Compound & Symmetry & Method & Remark & Result \\
\hline
SiGe (Ge content 90.625%)/ZnSeTe (Te content 12.5%) interface, pseudomorphic on AlP(001) & - & ML-HSE06 + SOC & this method failed a lab check & conduction band step from Si0.09375Ge0.90625 to ZnSe0.875Te0.125 0.06 eV \\
In3S4 (201) & C2/m, monoclinic & ML-r2SCAN & - & γ_surf 0.23 J/m² \\
a-ZrO2 with a largely disordered BeHf metal gate & - & ML-r2SCAN & a learned potential made the glass & work of adhesion W_ad for rigid separation 4.60 J/m² \\
monolayer α-In2Se3 (octahedral In down) on Ir(110) & - & ML-r2SCAN+rVV10 with HSE06 band edges & this method failed a lab check & Φ_Bn -0.27 eV \\
amorphous Ti–Te–S (29 at.% Ti, 66 at.% Te and 5 at.% S) & - & ML-r2SCAN & a learned potential made the glass & static dielectric constant 26.6 \\
Gd2Pt2O7 & Fd-3m, cubic & ML-r2SCAN & - & ε(0) 15.2 \\
Sm2MgGeO6 (02-21) & R-3, rhombohedral & ML-r2SCAN+rVV10 & - & γ_surf 1.74 J/m² \\
BaGe(BO3)2 & R-3, rhombohedral & ML-r2SCAN and HSE06 & - & ε(0) 9.8 \\
Y3LuPaNb3O16 & Pmmn, orthorhombic & ML-r2SCAN & - & ε_∞ 4.90 \\
Sr2SnGeSe4 & P4/nbm, tetragonal & ML-r2SCAN+rVV10 & - & G-modulus 25.3 GPa \\
LiYMo2O8 & I-4, tetragonal & ML-r2SCANh & without LO-TO splitting & ω_max(Γ) 916 cm^-1 \\
RaTa4O6 & P4/mmm, tetragonal & ML-r2SCAN & - & predicted energy band gap 0.00 eV \\